A neutral N vacancy defect (Vac$_\text{N}$) in monoclinic CaHf$_4$N$_6$ in C2/m was studied in ML-DFT (r2SCAN), where its M$_{tot}$(with vacancy) − M$_{tot}$(pristine) equals -0.002 μB.

A neutral Te vacancy in Dy2CdTe4 in C222 was studied in ML-r2SCAN+rVV10 (remark: 4f moments left out), where its M$_{tot}$(with vacancy) − M$_{tot}$(pristine) equals 0.002 μB.

A neutral O vacancy defect (Vac$_\text{O}$) in rhombohedral Tl$_4$OsRu$_3$O$_{14}$ in R$\bar{3}$m was studied in ML-DFT (r2SCAN), where its M$_{tot}$(with vacancy) − M$_{tot}$(pristine) equals 0.008 μB.

Within ML-DFT (r2SCAN), a neutral N vacancy defect (Vac$_\text{N}$) in tetragonal Zn$_5$CN$_2$ in P$\bar{4}$m2 is found to have a M$_{tot}$(with vacancy) − M$_{tot}$(pristine) of -0.004 μB.

A neutral S vacancy in Na3InS2 in C2/m was studied in ML-r2SCAN+rVV10, where its M$_{tot}$(with vacancy) − M$_{tot}$(pristine) equals -0.002 μB.

A neutral Sn vacancy defect (Vac$_\text{Sn}$) in tetragonal MgSnAs$_2$ in I$\bar{4}$2d was studied in ML-r2SCAN+rVV10, where its M$_{tot}$(with vacancy) − M$_{tot}$(pristine) equals 0.001 μB.

Within ML-DFT (r2SCAN), a neutral O vacancy defect (Vac$_\text{O}$) in rhombohedral Tl$_7$HgAs$_8$O$_{28}$ in R$\bar{3}$m is found to have a M$_{tot}$(with vacancy) − M$_{tot}$(pristine) of -0.008 μB.

Within ML-DFT (r2SCAN), a neutral O vacancy in BaO in P4/nmm is found to have a M$_{tot}$(with vacancy) − M$_{tot}$(pristine) of 0.015 μB.

Within ML-DFT (r2SCAN), a neutral Ge vacancy defect (Vac$_\text{Ge}$) in orthorhombic MoGe$_2$Si$_3$ in Pmc2$_1$ is found to have a M$_{tot}$(with vacancy) − M$_{tot}$(pristine) of 0.002 μB.

Within ML-DFT (r2SCAN), a neutral Y vacancy defect (Vac$_\text{Y}$) in orthorhombic YPtGe in Pnma is found to have a M$_{tot}$(with vacancy) − M$_{tot}$(pristine) of -0.001 μB.

A neutral C vacancy defect (Vac$_\text{C}$) in cubic MgCo$_3$C in Pm$\bar{3}$m was studied in ML-DFT (r2SCAN), where its M$_{tot}$(with vacancy) − M$_{tot}$(pristine) equals 0.902 μB.

Within ML-r2SCAN+rVV10, a neutral Sc vacancy in TlSc3N2 in P63/mmc is found to have a M$_{tot}$(with vacancy) − M$_{tot}$(pristine) of 0.000 μB.

Within ML-DFT (r2SCAN), a neutral Ca vacancy defect (Vac$_\text{Ca}$) in triclinic CaMo$_6$S$_8$ in P$\bar{1}$ is found to have a M$_{tot}$(with vacancy) − M$_{tot}$(pristine) of -0.002 μB.

A neutral Te vacancy defect (Vac$_\text{Te}$) in rhombohedral BiAlTe$_3$ in R3m was studied in ML-r2SCAN+rVV10, where its M$_{tot}$(with vacancy) − M$_{tot}$(pristine) equals 0.000 μB.

A neutral O vacancy defect (Vac$_\text{O}$) in cubic Ca$_3$ZnO$_4$ in Pm$\bar{3}$m was studied in ML-DFT (r2SCAN), where its M$_{tot}$(with vacancy) − M$_{tot}$(pristine) equals -0.003 μB.

A neutral Ir vacancy defect (Vac$_\text{Ir}$) in monoclinic In$_{15}$IrSe$_{16}$S$_8$ in Cm was studied in ML-DFT (r2SCAN), where its M$_{tot}$(with vacancy) − M$_{tot}$(pristine) equals 1.027 μB.

Within ML-DFT (r2SCAN), a neutral Ni vacancy in LiNi4S8 in R-3m is found to have a M$_{tot}$(with vacancy) − M$_{tot}$(pristine) of 0.000 μB.

Within ML-r2SCAN+rVV10, a neutral Ni vacancy defect (Vac$_\text{Ni}$) in tetragonal NiSnBi$_2$ in I$\bar{4}$2d is found to have a M$_{tot}$(with vacancy) − M$_{tot}$(pristine) of 0.002 μB.

Within ML-DFT-LDA, a neutral N vacancy in Zn6Al5N9 in R-3m is found to have a M$_{tot}$(with vacancy) − M$_{tot}$(pristine) of 0.010 μB.

Within ML-r2SCAN+rVV10, a neutral Be vacancy in BeS in P63mc is found to have a M$_{tot}$(with vacancy) − M$_{tot}$(pristine) of 1.210 μB.

A neutral Ag vacancy in Sr2Cd3Si2Ag4Te3Se8 in P3m1 was studied in ML-r2SCAN+rVV10, where its M$_{tot}$(with vacancy) − M$_{tot}$(pristine) equals 0.005 μB.

Within ML-r2SCAN+rVV10, a neutral W vacancy defect (Vac$_\text{W}$) in orthorhombic WSbTe in Pnma is found to have a M$_{tot}$(with vacancy) − M$_{tot}$(pristine) of -0.001 μB.

Within ML-DFT (r2SCAN), a neutral Te vacancy defect (Vac$_\text{Te}$) in tetragonal CaLaTe$_2$ in P4/mmm is found to have a M$_{tot}$(with vacancy) − M$_{tot}$(pristine) of 0.002 μB.

A neutral Se vacancy in HgSe in Pmn21 was studied in ML-r2SCAN+D4, where its M$_{tot}$(with vacancy) − M$_{tot}$(pristine) equals 0.000 μB.